Machine-learning estimates, not calculations

Interstitial Be next to interstitial H in α-quartz SiO2 was studied in ML-estimated HSE06, where its binding energy (positive if they attract) (Be_i(0) + H_i(-1) → Be_i–H_i(-1)) equals 0.46 eV. Within ML-estimated HSE06, Al on Hf's site next to interstitial O in polar orthorhombic HfO2 is found to have a binding energy evaluated at the host's own trapped hole's level of 1.05 eV. Substitutional N on the O sublattice beside a Br_O substitution in α-Al2O3 was studied in estimated HSE06 (remark: shallow levels aren't counted), where its thermodynamic charge transition level (+1/0) from the valence band equals 2.64 eV. A nearest-neighbor pair of the indium vacancy and boron replacing an indium atom in crystalline InGaZnO4, with Ga and Zn ordered in rows was studied in estimated HSE06 (remark: shallow levels aren't counted), where its (0/-2) level measured from the valence band maximum equals 1.39 eV. Within estimated HSE06, a single S atom replacing N directly beside a single Ge atom replacing Si in β-Si3N4 is found to have a complex binding energy for total charge -1 of 2.02 eV. Within ML-estimated r2SCAN, interstitial La diffusion in BN (P63/mmc) (hexagonal, charge +3) is found to have a kinetic barrier to long-range diffusion of 0.82 eV. Ga on Si's site next to Li on Ge's site in zinc-blende SiGe (F-43m) (an ordered alloy) was studied in surrogate HSE06 (remark: shallow levels aren't counted), where its E(-1/-2) − E_VBM equals 0.61 eV. The As_Ga-As_N pair in wurtzite GaN was studied in ML-HSE06, where its binding energy evaluated at the valence band's top equals 0.05 eV. Within estimated HSE06, the Sc_Ti-Si_Ti pair in anatase TiO2 is found to have a binding energy for Sc_Ti(+1) + Si_Ti(0) → Sc_Ti–Si_Ti(+1) of 0.42 eV. Within surrogate HSE06, the nearest-neighbour pair of Pt on the C sublattice and Mg occupying one Si site in 4H-SiC (remark: shallow levels aren't counted) is found to have a -1/-2 charge-state transition energy above the VBM of 2.63 eV. The Si-on-Sn substitution in the first coordination shell of Sb at a site normally held by Sn in rutile SnO2 was studied in estimated HSE06, where its binding energy for all-neutral constituents equals 0.11 eV. Within estimated HSE06, the Ag_Sc-Fe_Sc pair in bixbyite Sc2O3 (remark: shallow levels aren't counted) is found to have a thermodynamic charge transition level (+1/0) from the valence band of 0.95 eV. Silver in place of one hafnium atom paired with a vacancy on the silicon site in hafnon (HfSiO4) was studied in ML-estimated HSE06, where its complex binding energy for total charge 0 equals 1.39 eV. The Ga_In-Ta_Ga complex in CuAu-type InGaAs2 (an ordered alloy) was studied in ML-estimated HSE06 (remark: shallow levels aren't counted), where its +2/+1 charge-state transition energy above the VBM equals 0.35 eV. Within ML-estimated HSE06, a nearest-neighbor pair of a beryllium atom at an interstitial site and arsenic in place of one nitrogen atom in wurtzite AlN is found to have a fixed-charge binding energy (q = +2) of 0.39 eV. Within ML-HSE06, the C-on-Zr substitution immediately neighbouring a single Ba atom replacing Zr in monoclinic ZrO2 is found to have a neutral-state association energy of 2.19 eV.